Crystal & Symmetry & Functional & Result \\
\hline
ScInW$_2$O$_8$ & P$\bar{3}$m1 & ML-DFT-HSE06 & electronic dielectric constant 3.29 \\
TmTiSi & P3 & ML-DFT-r2SCAN & bulk modulus B 96 GPa \\